| Crystal | Space group | Theory | Estimated band gap [eV] |
|---|---|---|---|
| As₂IrLuO₁₁Si | #33 | ML-r2SCAN+rVV10 | 0.48 |